Values estimated by a neural network (not calculations)

## Cu3Bi (space group P21/m)
ML-DFT-r2SCAN results
interband ε2 (5 eV): 6.8

## Sr8Sb5H (space group I-4)
ML-r2SCAN+rVV10 shifted to the HSE06 gap results
refractive index at 589 nm (across c): 3.7

## La2Mg4Cr5Si4Ge (space group P-3m1)
ML-DFT-r2SCAN results
lowest plasmon: 15 eV

## LaAg3S3 (lanthanum silver sulfide) (space group R-3)
ML-DFT-r2SCAN results
electronic polarisability: 26 Å³ per formula unit